Estimated by a model fitted to DFT

compound; theory; remark; work of separation [J m-2]
LaGaO₃(001) on top of CsH(110); surrogate r2SCAN+rVV10; -; 0.75
PdCoO₂(011̄2) on top of MgCl₂(0001); surrogate r2SCAN+rVV10; this method failed a lab check: work of separation; 0.33
Mg(0001) on WSi2(001) (molybdenum disilicide structure); surrogate r2SCAN+rVV10; this method has passed no lab check, and failed one on pairs that react; 2.12
RuO₂(100) on top of SrPd₅(101̄0); surrogate r2SCAN+rVV10; -; 2.41